Estimated by a model fitted to DFT

tungstenite (tungsten disulfide) (P6<sub>3</sub>/mmc, no. 194), As–N defect pair (As<sub>S</sub>–N<sub>S</sub>) by ML-predicted HSE06 → E<sub>b</sub> (positive if bound) for As<sub>S</sub> (q = 0) + N<sub>S</sub> (q = -1) -> (As<sub>S</sub>-N<sub>S</sub>) (q = -1) 0.18 eV